Ba3SbO6 in #14; ML-DFT-r2SCAN; formation energy from the elements -2.4 eV atom⁻¹
Hf4ZnN2 in P-1; ML-DFT-r2SCAN; plasma energy ħω_p 3.2 eV
ordered Ca2FeW0.2Mo0.8O6 in #2; ML-r2SCAN+U; electron band mass 2.6 m_0
Fm-3m KBr(100) on F-43m GaP(110); ML-r2SCAN+rVV10 (remark: this method failed a lab check); ideal work of separation 0.2 J m⁻²
In2O3–CaO–ZnO glass (47.1 mol% In2O3, 36.8 mol% CaO, 16.2 mol% ZnO); ML-r2SCAN+rVV10 (remark: a learned potential made the glass); formation energy per atom (E_form) -2.0 eV atom⁻¹
Tl4Se3 in R3; ML-r2SCAN+rVV10; predicted E_gap 0.7 eV
rhodium(001)–orthorhombic perovskite-structured lanthanum indate (100) interface; ML-r2SCAN+rVV10 with HSE06 band edges; Schottky barrier to the conduction band 1.7 eV
SrPt2AuB(1 1 0) surface in #99; ML-DFT-r2SCAN; work function φ 3.6 eV
InGaAs (12.5% In)/germanium interface on GaAs(001); ML-HSE06 with spin–orbit coupling (remark: this method failed a lab check); CBO (Ge − In0.125Ga0.875As) 0.1 eV
amorphous Sb68Mg32 oxide; ML-DFT-r2SCAN (remark: a learned potential made the glass); predicted band gap including tail states 2.7 eV
crystalline Ru3Ti deposited on a-ZrO2, interfacial oxygen 2 nm⁻²; ML-DFT-r2SCAN (remark: a learned potential made the glass); work of separation with slabs frozen at the interface geometry 3.4 J m⁻²
ZrAlZnNi3 in #67; ML-DFT-r2SCAN (remark: without LO-TO splitting); maximum zone-center phonon frequency (no LO-TO splitting) 361 cm^-1
Si0.63Ta0.37O1.09N0.73 glass; ML-DFT-r2SCAN (remark: a learned potential made the glass); formation energy per atom (ΔEf) -2.1 eV atom⁻¹
GaSiAs in #31; ML-DFT-r2SCAN; predicted E_gap 1.0 eV
AuAsS4 in #15, point defect F_S; ML-r2SCAN with HSE06 band edges (remark: further charges may be stable); (+/0) CTL above the VBM 0.6 eV
TaZn4Ge in P21/m; ML-DFT-r2SCAN; K0 118 GPa
cubic aluminum(100)/triclinic HZO(110) [baddeleyite (110)] interface, coincidence cell 4; ML-r2SCAN+rVV10 with HSE06 band edges (remark: this method failed a lab check); Schottky barrier to the conduction band 1.0 eV
crystalline CTaN2 on amorphous ZrO2; ML-DFT-r2SCAN (remark: a learned potential made the glass; this method failed a lab check); Φm,eff 4.1 eV
crystalline Hf3AlC4 deposited on a-ZrO2, interfacial oxygen 4.5 nm⁻²; ML-DFT-r2SCAN (remark: a learned potential made the glass); work of separation with slabs frozen at the interface geometry 4.2 J m⁻²
SrPbF4 in #123; ML-DFT-r2SCAN; predicted E_gap 4.7 eV
Mo75Te25 glass; ML-DFT-r2SCAN (remark: a learned potential made the glass); volumetric mass density 8.9 g cm⁻³
Zn3Fe11Co14Rh2 in R-3m; ML-DFT-r2SCAN; K0 197 GPa
CdSnN2 in #122; ML-DFT-r2SCAN (remark: without LO-TO splitting); maximum zone-center phonon frequency (no LO-TO splitting) 660 cm^-1
Al0.75Si0.25O0.43N0.8 glass; ML-r2SCAN+rVV10 (remark: a learned potential made the glass); formation energy per atom (E_form) -1.9 eV atom⁻¹